Approximate values from a learned model for possibly hypothetical materials

[ML-r²SCAN] sodium manganese chloride Na₆MnCl₈ [No. 225]: hole effective mass m_h* = 7 m₀
[ML-r2SCAN+rVV10] O4 Ra1 Sb2 [No. 12]: effective mass of electrons = 0.9 m₀
[ML-r2SCAN+rVV10] fcc Au(100)/tetragonal Cu₂ZnGeSe₄(001) (remark: this method failed a lab check): work of separation = 1.0 J m-2
[ML-r2SCAN+rVV10 with HSE06 band edges] trigonal TiTe₂(0001)/rhombohedral NaTmS₂(0001) interface (remark: this method failed a lab check; 4f levels left out): n-type SBH = 3.0 eV
[ML-r2SCAN+U] strontium lanthanum manganese oxide SrLa₂MnO₆ [No. 62], Sr and Mn on each other's sites, charge: 0: formation energy of a close antisite pair = 3.9 eV
[ML-r²SCAN] CsAt (caesium astatide) [No. 221], (221) surface plane, from the bulk band edges: ionization potential (IP) = 5.0 eV
[ML-r²SCAN] Mo₃Ba deposited on a-HfO₂ (remark: a learned potential made the glass): rigid work of separation = 2.2 J m-2
[ML-r²SCAN] Al1 Ga1 Mg1 O4 [No. 62]: static dielectric constant ε_0 = 11